| Compound | Space group | Method | Remark | Result |
|---|---|---|---|---|
| orthorhombic B2CTh | Pmma | ML-r²SCAN | - | resistivity ρ at 300 K 26 μΩ-cm |
| orthorhombic AuLa4Ru2 | Imm2 | ML-r²SCAN | - | Drude plasma frequency 2.3 eV |
| monoclinic ordered Cs0.25Rb0.5Na0.25TlTe | P2/m | ML-r2SCAN+rVV10 | - | modulus of elasticity in shear 8 GPa |
| monoclinic N2PS2Y6 | C2/m | ML-r2SCAN, quasi-harmonic to first order | - | direction-averaged linear expansion coefficient αL(300 K) computed with the r2SCAN functional 9 10⁻⁶/K |
| LiTaO3(11−20) covered by Co(0001) | - | ML-r2SCAN+rVV10 with HSE06 band edges | - | electron Schottky barrier 1.5 eV |
| HfC/Si(110) Schottky contact | - | ML-r2SCAN with HSE06 band edges | this method failed a lab check | electron Schottky barrier 0.4 eV |
| monoclinic AcNbO4 (210) | P21/c | ML-r²SCAN | - | surface formation energy 0.8 J m-2 |
| melt-quenched amorphous Al22.3Y7.2Si6.1Ta2.3O62.1 | - | ML-r²SCAN | a learned potential made the glass | ΔEf -3.2 eV/atom |